Every entry in this file is a machine-learned estimate of what the listed functional would return, not a calculated or measured result. Some random noise has been added.

This section concerns the Zn_i defect at an interface site in the Os/Si(100) stack (remark: an idealized interface), whose segregation energy (energy change on moving the dopant from inside the semiconductor to its most stable interface site) in estimated DFT (r2SCAN) is about -1.9 eV.
Going by estimated DFT (r2SCAN), the interfacial segregation energy for the Ga0.7La0.3O1.5/Si(100) heterointerface hosting the Nb_i defect (remark: an idealized interface; a learned potential made the glass) should be about 0.4 eV.
Estimated DFT (r2SCAN) predicts the segregation energy (best interface site versus semiconductor bulk, negative values favour pile-up) for the V/SiGe(110) heterointerface hosting one Bi atom in place of a host Si atom (remark: an idealized interface) to be about -1.2 eV.
The best-site segregation energy (interface minus semiconductor interior) obtained with estimated DFT (r2SCAN) for Na at an interstitial site at the boundary between Si(111) and a film of PdSn (remark: an idealized interface) is -2.0 eV.
Our estimated DFT (r2SCAN) estimate of the interfacial dopant segregation energy for a substitutional Al atom at the Cr3Ga/Si(111) interface (remark: an idealized interface) is -1.3 eV.
For Ga at a site normally held by Si located at the Si(100)/GdSi2 boundary (remark: an idealized interface), estimated DFT (r2SCAN) gives the segregation energy as -0.94 eV.
Checked the estimated DFT (r2SCAN) interface segregation energy for Cl at an interstitial site sitting between the TaAl3 (relaxed from COD 4312726) film and the Si(100) surface (remark: an idealized interface) and got -1.8 eV.
When one Ge atom in place of a host Si atom where Cr meets Si(100) (remark: an idealized interface) is treated with estimated DFT (r2SCAN), the interface segregation energy (referenced to the dopant inside the semiconductor, negative if the best interface site attracts it) is 0.1 eV.
In the estimated DFT (r2SCAN) description of an extra Li atom between lattice sites at the plane of contact between Mo3Si (A15) and SiGe(110) (remark: an idealized interface), the interfacial dopant segregation energy is -0.4 eV.
